| Compound | Space group | System | Functional | Remark | Result |
|---|---|---|---|---|---|
| K₃O₃SV | P2₁/m | N_O center, in the growth that favours it most | ML-r2SCAN with HSE06 band edges | further charges may be stable | formation energy with Fermi level at valence band top (charge -1) 4.29 eV |
| Au₂CsO₂Rb | Amm2 | - | ML-r2SCAN + spin-orbit coupling | - | r2SCAN gap with the coupling 1.63 eV |